These calculated values have been blurred a little, so none is exact

cubic In2O3, nearest-neighbor O_i–O_i pair; approximate HSE06; binding energy (positive if they attract) (O_i(+1) + O_i(+1) → O_i–O_i(+2)): -0.25 eV
wurtzite AlN (space group P63mc), Be on Al's site next to Y on Al's site; approximate HSE06; binding energy (positive if they attract) (Be_Al(0) + Y_Al(0) → Be_Al–Y_Al(0)): 0.25 eV
rhombohedral LaAlO3, nearest-neighbor V_Al–H_i pair; approximate HSE06 (remark: the host may rearrange around v_Al–H_i(+1)); binding energy (positive if they attract) (v_Al(0) + H_i(+1) → v_Al–H_i(+1)): 1.84 eV
monoclinic HfO2 (space group P21/c), Zr on Hf's site next to a vacancy of Hf; approximate HSE06 (remark: the host may rearrange around Zr_Hf–v_Hf(+1); a lower state of Zr_Hf–v_Hf(+1) may be missing; v_Hf(+1) can rearrange into a lower defect; the host may rearrange around v_Hf(+1); a lower state of v_Hf(+1) may be missing); binding energy (positive if they attract) (Fermi level at the host's own trapped hole's level): -0.44 eV
2H-WS2, nearest-neighbor O_S–H_i pair; approximate HSE06; binding energy (positive if they attract) (Fermi level at the conduction band's bottom): 0.24 eV
MgO, nearest-neighbor Sc_Mg–V_O pair; approximate HSE06; binding energy (positive if they attract) (Sc_Mg(+1) + v_O(+1) → Sc_Mg–v_O(+2)): -1.04 eV
Si, nearest-neighbor Al_Si–B_Si pair; approximate HSE06 (remark: Al_Si–B_Si(0) may not be converged); binding energy (positive if they attract) (Al_Si(-1) + B_Si(-1) + 2 h⁺ → Al_Si–B_Si(0)): -0.34 eV
monoclinic ZrO2, nearest-neighbor Al_Zr–F_i pair; approximate HSE06 (remark: Al_Zr–F_i(0) can rearrange into a lower defect; Al_Zr–F_i can rearrange into a lower defect; the host may rearrange around F_i(0); F_i can rearrange into a lower defect); binding energy (positive if they attract) (between neutral defects): 1.68 eV